1. AlBiCO5 (Pbam, orthorhombic): ML-r2SCAN meta-GGA distance to the next conduction band 0.21 eV
2. RhZn3YK2F14 (P-1, triclinic): ML-r2SCAN meta-GGA distance to the next conduction band 0.27 eV
3. Mn7H14Cl2O3 (Cmce, orthorhombic): ML-r2SCAN+rVV10 distance to the next conduction band 0.03 eV
4. Ir2Rb3H9 (P63/mmc, hexagonal): ML-r2SCAN meta-GGA distance to the next conduction band 0.06 eV
5. SiSnTe3S (Cm): ML-r2SCAN+rVV10 distance to the next conduction band 1.55 eV
6. BaSGeNCl (P-1, triclinic): ML-r2SCAN meta-GGA distance to the next conduction band 0.46 eV
7. RuCeRbH6 (F-43m, cubic): ML-r2SCAN meta-GGA distance to the next conduction band 0.22 eV
8. AcTeI (R-3m, rhombohedral): ML-r2SCAN+rVV10 distance to the next conduction band 0.91 eV
9. Ca4CdS5 (I-4m2): ML-r2SCAN meta-GGA distance to the next conduction band 0.62 eV
10. Sc2Se2Te (Immm, orthorhombic): ML-r2SCAN meta-GGA distance to the next conduction band 0.40 eV
11. SnRb2Se2S (C2/m, monoclinic): ML-r2SCAN+rVV10 distance to the next conduction band 0.58 eV
12. B12H22CdCl2N4Se2 (P-1, triclinic): ML-r2SCAN+rVV10 distance to the next conduction band 0.12 eV
13. Tl2H4Se2Br7 (Cc, monoclinic): ML-r2SCAN+rVV10 distance to the next conduction band 0.15 eV
14. CoAgGeO4 (I-4, tetragonal): ML-r2SCAN meta-GGA distance to the next conduction band 1.07 eV
15. GaBiSiO5 (Pc, monoclinic): ML-r2SCAN meta-GGA distance to the next conduction band 0.68 eV
16. ordered CuErTe0.5Se1.5 (C2, monoclinic): ML-r2SCAN meta-GGA distance to the next conduction band 0.43 eV